# Approximate values from a learned model for possibly hypothetical materials (not first-principles results)

- Ga1 K1 O4 Si1 (P63, no. 173): ML-r²SCAN (remark: without LO-TO splitting) highest phonon wavenumber at q = 0 (without LO–TO splitting) 1069 cm^-1
- europium palladium arsenide (EuPdAs) (P63/mmc, no. 194): ML-r²SCAN (remark: without LO-TO splitting) highest phonon wavenumber at q = 0 (without LO–TO splitting) 211 cm^-1
- cesium palladium fluoride (Cs2PdF4) (Cm, no. 8): ML-r²SCAN (remark: without LO-TO splitting) highest phonon wavenumber at q = 0 (without LO–TO splitting) 524 cm^-1
- As4 Ge2 Ni1 Th1 (R-3m, no. 166): ML-r²SCAN (remark: without LO-TO splitting) highest phonon wavenumber at q = 0 (without LO–TO splitting) 276 cm^-1